Estimated by a model fitted to DFT

| Compound | Method | Remark | Result |
|---|---|---|---|
| Pm-3m YbIn(111)/P4/mmm TaRu(101) junction | surrogate r2SCAN+rVV10 | - | separation work 2.96 J m-2 |
| Fm-3m YB<sub>12</sub>(110)/I-4 Cu<sub>2</sub>ZnSnS<sub>4</sub>(001) junction | surrogate r2SCAN+rVV10 | this method failed a lab check: work of separation | separation work 1.99 J m-2 |
| I-43d Y<sub>2</sub>C<sub>3</sub>(110)/Fm-3m PrH<sub>2</sub>(110) junction | surrogate r2SCAN+rVV10 | - | separation work 2.02 J m-2 |
| C2/m TaAs<sub>2</sub>(10-1)/R-3m NiCl<sub>2</sub>(0001) junction | surrogate r2SCAN+rVV10 | this method failed a lab check: work of separation | separation work 0.24 J m-2 |
| Cmcm Pd3Te2(110) on Pmmn CuTe(001) | surrogate r2SCAN+rVV10 | - | separation work 0.55 J m-2 |
| Cmcm Nb<sub>2</sub>B<sub>3</sub>(010)/F-43m NbRuSb(110) junction | surrogate r2SCAN+rVV10 | this method failed a lab check: work of separation | separation work 3.57 J m-2 |
| Pbam Ti<sub>9</sub>Se<sub>2</sub>(010)/Pnma Sr<sub>3</sub>SiO(100) junction | surrogate r2SCAN+rVV10 | this method failed a lab check: work of separation | separation work 1.52 J m-2 |
| Im-3m Cr(100) on P63mc MoN(10-10) | surrogate r2SCAN+rVV10 | - | separation work 3.72 J m-2 |
| Fm-3m SrTe(100)/Fm-3m GeTe(100) junction | surrogate r2SCAN+rVV10 | - | separation work 0.38 J m-2 |
| W(110) bonded to Sr-terminated orthorhombic perovskite-type SrHfO<sub>3</sub>(101) | surrogate r2SCAN+rVV10 | this method failed a lab check: a work of adhesion's change between two substrates | ideal work of separation (W<sub>sep</sub>) 1.18 J m-2 |
| Pm-3m TmAu(110)/Pnma Ca<sub>2</sub>Ge(100) junction | surrogate r2SCAN+rVV10 | this method failed a lab check: work of separation | separation work 1.26 J m-2 |
| Fm-3m Pd(110)/Fm-3m CrN(100) junction | surrogate r2SCAN+rVV10 | this method failed a lab check: work of separation | separation work 2.47 J m-2 |